Machine-learning estimates.

crystal & symmetry & theory & CIELAB lightness \\
\hline
La$_2$PdAu$_3$ & Fmmm & ML-r2SCAN & 70.0 \\
BaAuPd$_2$ & Pnma & ML-r2SCAN & 73.6 \\
ThCu$_2$Ge & Fm$\bar{3}$m & ML-r2SCAN & 79.9 \\
LaRhAl11 & C2/m & ML-r2SCAN & 88.2 \\
Y$_2$NbV$_3$Ir$_4$ & I4/mmm & ML-r2SCAN & 76.9 \\
MgMo2Au3 & P4/mmm & ML-r2SCAN & 82.8 \\
LaZnBiSn2 & Pm-3m & ML-r2SCAN & 87.1 \\
Zr$_6$Bi & R$\bar{3}$m & ML-r2SCAN & 79.5 \\